Estimates, from a fitted model

Columns: ML-estimated band gap [electron volts]; ML-estimated Debye temperature [K]
Sb2Te2.7Se0.3 = 0.33 170
Ba1.94Sr0.06YbTaO6 = 4.1 390
lithium beryllium aluminum oxide Li6BeAl2O7 = 7.3 770
rubidium rhodium sulfide RbRh5S8 = 0.9 320
aluminum iron oxide Al0.6Fe1.4O3 (R-3c, No. 167) = 2.4 650
Li3As0.92P0.08 = 1.8 480
Ta1.94Mn4P0.06O9 = 3.5 420
Al0.44Fe1.56O3 = 2.2 630